Machine-learning estimates, not calculations

LaCuO3(01-12)/Na2S5(011) interface; ML-r2SCAN+rVV10 (remark: this method failed a lab check: work of separation); work of separation: 0.6 J/m²
Ag(111)/Ca2Si(011) interface; ML-r2SCAN+rVV10 (remark: this method failed a lab check: work of separation); work of separation: 1.4 J/m²
Pnma P2O5(100) on R-3m SrZrN2(10-14); ML-r2SCAN+rVV10; work of separation: 0.6 J/m²
Bi2Al4O9(010)/NaLuS2(10-14) interface; ML-r2SCAN+rVV10; work of separation: 0.4 J/m²
In(001)/LiF(100) interface; ML-r2SCAN+rVV10 (remark: this method failed a lab check: work of separation); work of separation: 0.2 J/m²
Ti3AlN(110)/Ca3BiN(110) interface; ML-r2SCAN+rVV10 (remark: this method failed a lab check: work of separation); work of separation: 2 J/m²
Ni3N(10-11)/IrSi(101) interface; ML-r2SCAN+rVV10; work of separation: 4.3 J/m²
Ni2Si(101)/Pd4S(110) interface; ML-r2SCAN+rVV10; work of separation: 3.8 J/m²
Cu(111)/IrSi(011); ML-r2SCAN+rVV10 (remark: this method has passed no lab check, and failed one on pairs that react); work of separation: 3.2 J/m²
Ni3Ge(100)/La2O2Se(0001) interface; ML-r2SCAN+rVV10 (remark: this method failed a lab check: work of separation); work of separation: 1.8 J/m²
Gd2BiO2(103)/Ti8Se3(001) interface; ML-r2SCAN+rVV10; work of separation: 2.2 J/m²
Ta(111)/hexagonal Co(0001) interface; ML-r2SCAN+rVV10; work of separation: 4.2 J/m²
TiAlN2(110) [rock salt (100)]/SrNbO3(010) interface; ML-r2SCAN+rVV10; work of separation: 3.2 J/m²
Na(110)/KCl(110); ML-r2SCAN+rVV10 (remark: this method failed a lab check: a work of adhesion's change between two substrates); work of separation: 0.3 J/m²
NiAs(10-10)/InN(11-20) interface; ML-r2SCAN+rVV10 (remark: this method failed a lab check: work of separation); work of separation: 1.5 J/m²
ScSi(010)/Ta(110) interface; ML-r2SCAN+rVV10; work of separation: 3.2 J/m²